Surrogate-model predictions

With surrogate HSE06, we obtain for a complex of an In_C substitution and a C_i interstitial in diamond (C) a pair binding energy for a Fermi level at the conduction band's bottom of 1.85 eV. With ML-HSE06, we obtain for a complex of Mg occupying one Zr site and interstitial Mn at nearest-neighbour separation in monoclinic ZrO2 a binding energy at E_F = the conduction band's bottom of 0.01 eV. With ML-predicted HSE06, we obtain for Hf on interstitial sites in charge state +4 in Cu2O (cuprite) a diffusion barrier of 1.21 eV. Calculations on a complex of Si on the W sublattice and the Lu_W substitutional defect at nearest-neighbour separation in bulk 2H-WSe2 with ML-predicted HSE06 yield a binding energy (positive if they attract) (Fermi level at the conduction band's bottom) of -0.98 eV. With estimated HSE06, we obtain for a single Ca atom replacing Hf as a nearest neighbour of an interstitial Li atom in HfO2 (space group Pca21) a neutral binding energy of 4.77 eV. Calculations on the B_Si-Be_C complex in 4H-SiC with ML-HSE06 (remark: shallow levels aren't counted) yield a transition level above valence band (+1/0) of 0.58 eV. Calculations on copper migration by the vacancy mechanism in AlAs (space group F-43m) (zinc-blende, on Al's site, paired with a vacancy of Al, charge -5) with surrogate r2SCAN yield a long-range migration barrier of 1.86 eV. With surrogate r2SCAN, we obtain for Ge_Ca with a neighbouring V_Ca, q = 0 in CaF2 (fluorite-type) a migration enthalpy of 2.1 eV. Calculations on substitutional S on the O sublattice next to Zn at a Mg site in MgO (space group Fm-3m) with ML-estimated HSE06 yield a binding energy with pair and constituents neutral of 0.63 eV. With ML-estimated r2SCAN, we obtain for the Te_O-V_O pair, q = +1 in SiO2 (space group P3221) (α-quartz) a kinetic barrier to long-range diffusion of 4.53 eV. Calculations on a complex of Li at a site normally held by Ga and Mo occupying one Ga site at nearest-neighbour separation in β-Ga2O3 with ML-predicted HSE06 (remark: shallow levels aren't counted) yield a +1/0 thermodynamic level below the CBM of 2.23 eV. With estimated HSE06, we obtain for the Sn_Si-C_i complex in β-Si3N4 (space group P63/m) a defect-pair binding energy for Sn_Si(0) + C_i(-1) → Sn_Si–C_i(-1) of 0.63 eV.